Estimates, from a fitted model

# ML-estimated maximum zone-centre phonon frequency [cm^-1]; ML-estimated elastic modulus E [GPa]; ML-estimated thermal conductivity [W/(cm K)]; ML-estimated Debye temperature [K]; ML-estimated formation enthalpy [eV/atom]
LiN6 | 2308 30 0.0300 340 0.29
NaFeH2CO5 [Imma, No. 74] | 2767 70 0.0307 440 -1.54
TlIO4 | 798 37 0.0110 180 -0.51
In0.42Ga0.58P | 371 110 0.162 370 -0.45
CoIn0.9Ga0.1F6 | 610 63 0.0312 330 -2.46
TmCuO3 | 668 180 0.0484 420 -2.34
SmNiSe2ClO6 [P-1, No. 2] | 854 73 0.0190 310 -1.71
NiGaSnH | 855 100 0.341 290 -0.18
ZrBe2Si2O8 | 1121 230 0.063 760 -3.29
ScCoO3 | 690 280 0.073 620 -2.59
FeSeO4 | 937 80 0.0357 370 -1.18
CrOsAs | 338 250 0.080 370 -0.16
CuSiN2 [P42/mmc] | 904 220 0.203 600 -0.46
CaMg0.9Fe0.1GeO4 | 805 100 0.0281 470 -2.74
HHgI | 1413 13 0.0078 92 -0.12
F2 | 1108 9 0.0233 160 -0.22
Rb2WF6 | 599 34 0.0171 220 -2.90
LiSiH5 | 2008 21 0.0288 390 -0.09
VCrWO7 | 1013 100 0.0303 380 -2.27
Sr2Sc0.85S0.15FeO5 | 790 150 0.0420 460 -2.96
LiPdC2 | 2047 74 0.120 330 0.09
RbSb2O5 | 861 140 0.0296 370 -1.74
Ba2As2O7 | 916 65 0.0201 300 -2.39
Mg1.9Mn0.1SnS4 | 387 71 0.0168 330 -1.16
Ca2Sb3O9 | 723 140 0.063 460 -2.23
Rb(ZnSe)2 | 242 42 0.0130 200 -0.99
CrTeBr | 267 40 0.0278 190 -0.67
YbFeAsO | 480 120 0.0373 280 -1.77
YbPtO | 401 150 0.063 260 -2.19
BiSBr0.87Cl0.13 [Pnma, No. 62] | 297 33 0.0072 150 -0.59
RbCrO2 | 565 170 0.0366 460 -2.09
Sr2CoBrO3 | 588 100 0.0246 310 -2.44